Surrogate-model predictions

1. HfSiO4 (I41/amd), Nb migration by the interstitial mechanism, zircon-type, charge +3: ML-estimated HSE migration barrier 0.67 eV
2. CdTe (F-43m), Ge migration by the interstitial mechanism, zinc-blende, charge +2: ML-estimated HSE migration barrier 0.87 eV
3. alpha-quartz SiO2, N_i-P_Si associate: estimated HSE pairing energy ((P_Si-N_i) (q = -2) formed from P_Si (q = -1) + N_i (q = -1), > 0 is attractive) 0.28 eV
4. garnet Al5Y3O12 (Ia-3d), interstitial tin (Sn_i) diffusion, q=0: ML-r²SCAN migration barrier 0.73 eV
5. alpha-GaN, H_i-Hf_Ga associate: ML-predicted HSE pairing energy (Fermi level at the valence band maximum, > 0 is attractive) -0.27 eV
6. cubic In2O3, S_O-Ni_In associate: ML-HSE pairing energy ((Ni_In-S_O) (q = +5) formed from Ni_In (q = +1) + S_O (q = +4), > 0 is attractive) 2.82 eV
7. monoclinic HfO2, N_i-Hf_i associate: estimated HSE (remark: shallow levels aren't counted) (+1/0) CTL above the VBM 3.99 eV
8. c-Si, Cr_i-N_Si associate: ML-estimated HSE pairing energy (Fermi level at the conduction band minimum, > 0 is attractive) 1.89 eV
9. zinc-blende InP (F-43m), Na_i-Fe_In associate: estimated HSE (remark: shallow levels aren't counted) (+1/0) CTL above the VBM 0.32 eV
10. C (Fd-3m), P on C's site next to Ru on C's site: surrogate HSE (remark: shallow levels aren't counted) (+2/+1) CTL above the VBM 1.82 eV
11. ordered Hf0.5Zr0.5O2 (Pc), F_i-Zn_Hf associate, ordered alloy phase: estimated HSE pairing energy ((Zn_Hf-F_i) (q = 0) formed from Zn_Hf (q = 0) + F_i (q = 0), > 0 is attractive) 1.18 eV
12. zinc-blende Si0.5Ge0.5 (F-43m), Si_i-H_i associate, ordered alloy phase: surrogate HSE (remark: shallow levels aren't counted) (0/−1) CTL above the VBM 0.94 eV
13. B1 MgO, V_Mg-Sb_Mg associate: ML-HSE (remark: shallow levels aren't counted) (0/−1) CTL above the VBM 3.77 eV
14. 2H-AlN, Cl_i-Al_i associate: estimated HSE pairing energy ((Al_i-Cl_i) (q = +1) formed from Al_i (q = +2) + Cl_i (q = -1), > 0 is attractive) 2.01 eV
15. zinc-blende BN, V_B-Mg_B associate: ML-estimated HSE (remark: shallow levels aren't counted) (+1/0) CTL above the VBM 0.36 eV
16. zinc-blende ZnS (F-43m), interstitial nitrogen (N_i) diffusion, q=-3: estimated r²SCAN migration barrier 1.68 eV
17. beta-Ga2O3 (C2/m), Sn on Ga's site next to interstitial vanadium (V, which isn't a vacancy): ML-estimated HSE pairing energy ((Sn_Ga-vanadium_i) (q = +2) formed from Sn_Ga (q = +1) + vanadium_i (q = +1), > 0 is attractive) -0.39 eV
18. cubic BAs (F-43m), H_i-Co_i associate: surrogate HSE pairing energy ((Co_i-H_i) (q = 0) formed from Co_i (q = +1) + H_i (q = -1), > 0 is attractive) 1.26 eV
19. wurtzite ZnO (P63mc), O_i-Zr_Zn associate: surrogate HSE pairing energy (neutral defects, > 0 is attractive) 0.82 eV
20. Si2N2O (Cmc21), Cu_i-Sn_Si associate: ML-estimated HSE (remark: shallow levels aren't counted) (+1/−1) CTL below the CBM 2.85 eV
21. hexagonal La2O3 (P-3m1), Fe on La's site next to Mg on La's site: ML-estimated HSE pairing energy (neutral defects, > 0 is attractive) 0.49 eV
22. monoclinic ZrO2, Ti_Zr-Ba_Zr associate: ML-HSE pairing energy (Fermi level at the host's own trapped hole's level, > 0 is attractive) 0.05 eV
23. α-Al2O3, V_O-K_Al associate: surrogate HSE pairing energy ((K_Al-V_O) (q = +1) formed from K_Al (q = -1) + V_O (q = +2), > 0 is attractive) 3.49 eV
24. rhombohedral AlLaO3, V_Al-Al_La associate: ML-estimated HSE pairing energy ((Al_La-V_Al) (q = -1) formed from Al_La (q = 0) + V_Al (q = -1), > 0 is attractive) 0.64 eV